C5H11VO (Fdd2, No. 43) was studied in ML-r2SCAN+rVV10, where its estimated smallest direct band-gap energy Eg,dir equals 2.49 eV.
Within ML-HSE, FrRbIn5As3S5 (Pc) is found to have an estimated smallest direct band-gap energy Eg,dir of 1.71 eV.
CsKGa2H8 (R-3, No. 148) was studied in ML-HSE, where its estimated smallest direct band-gap energy Eg,dir equals 6.29 eV.
ZnSi2B12 (Pnma) was studied in ML-r²SCAN, where its estimated smallest direct band-gap energy Eg,dir equals 2.02 eV.
Be9B2N8 (P213, No. 198) was studied in ML-r²SCAN, where its estimated smallest direct band-gap energy Eg,dir equals 4.17 eV.
Ca8Fe8O21 (Cmc21) was studied in ML-HSE, where its estimated smallest direct band-gap energy Eg,dir equals 1.55 eV.
Cs5AgAs2 (R-3m, No. 166) was studied in ML-r2SCAN+rVV10, where its estimated smallest direct band-gap energy Eg,dir equals 1.16 eV.
Cr2BiSbF14 (P3m1, No. 156) was studied in ML-r2SCAN+U+rVV10, where its estimated smallest direct band-gap energy Eg,dir equals 3.39 eV.